Estimated by a model fitted to DFT

Compound, Functional, Remark, Work of separation W_sep [J/m2]
YGa₂(101̄1) on a CoPt(001) substrate, surrogate r2SCAN+rVV10, -, 3.7
TaSb₂(101̄) on a Sr₂Si(100) substrate, surrogate r2SCAN+rVV10, this method failed a lab check: work of separation, 1.4
Ce(111) on a W₂B(101) (CuAl2 structure) substrate, surrogate r2SCAN+rVV10, "this method has passed no lab check, and failed one on pairs that react", 4
NaH(100) on a BiO₂(100) substrate, surrogate r2SCAN+rVV10, -, 0.8